Machine-learning estimates, not calculations

* Pt(111) on ThO2(111) (fluorite structure): ML-predicted r²SCAN+rVV10 (remark: this method failed a lab check: a work of adhesion's change between two substrates) separation work 1.3 J/m²
* R3̄c AlF₃(112̄0)/R3m GeTe(112̄0): ML-predicted r²SCAN+rVV10 ideal work of separation (W_sep) 0.3 J/m²
* R-3m PtCoO2(11-20) on I4/mmm Mn2Au(110): ML-predicted r²SCAN+rVV10 ideal work of separation (W_sep) 2.8 J/m²
* R-3m Ba2PCl(10-14) on F-43m GaN(110): ML-predicted r²SCAN+rVV10 ideal work of separation (W_sep) 1.4 J/m²
* P4/mmm FeNi(101)/Fm3̄m CaO(100): ML-predicted r²SCAN+rVV10 (remark: this method failed a lab check: work of separation) ideal work of separation (W_sep) 1.1 J/m²
* I4/mmm TiAl₃(001)/Fm3̄m TaC(100): ML-predicted r²SCAN+rVV10 ideal work of separation (W_sep) 2.7 J/m²
* P4/nmm ThOTe(001) on Pnma SrCaGe(001): ML-predicted r²SCAN+rVV10 ideal work of separation (W_sep) 0.6 J/m²
* P3̄m1 Hf₂N₂S(0001)/I4̄2d MgGeAs₂(100): ML-predicted r²SCAN+rVV10 ideal work of separation (W_sep) 0.9 J/m²
* P-3m1 Zr5Te6(11-20) on I-42m Zr3GeO8(001): ML-predicted r²SCAN+rVV10 (remark: this method failed a lab check: work of separation) ideal work of separation (W_sep) 1.9 J/m²
* Fm3̄m Pb(100)/R3̄m Bi₂Se₃(0001): ML-predicted r²SCAN+rVV10 (remark: this method failed a lab check: work of separation) ideal work of separation (W_sep) 0.4 J/m²
* Pm-3m ErMg(100) on Pm-3n Mo3Si(100): ML-predicted r²SCAN+rVV10 ideal work of separation (W_sep) 3.3 J/m²
* Fd3̄m LaNi₂(100)/P6₃mc ZnO(101̄0): ML-predicted r²SCAN+rVV10 (remark: this method failed a lab check: work of separation) ideal work of separation (W_sep) 2.2 J/m²
* Pmmn Ag₃Sn(100)/Cmcm TlI(010): ML-predicted r²SCAN+rVV10 (remark: this method failed a lab check: work of separation) ideal work of separation (W_sep) 0.5 J/m²
* P6₃/mmc Er(0001)/R3̄c Al₂O₃(011̄2): ML-predicted r²SCAN+rVV10 (remark: this method failed a lab check: work of separation) ideal work of separation (W_sep) 2.1 J/m²
* R3̄m Bi(011̄2)/P6₃/mmc BN(0001): ML-predicted r²SCAN+rVV10 (remark: this method failed a lab check: work of separation) ideal work of separation (W_sep) 0.3 J/m²
* P4₁32 Nb₃Al₂C(100)/Pm3̄m LaPb₃(110): ML-predicted r²SCAN+rVV10 ideal work of separation (W_sep) 2.2 J/m²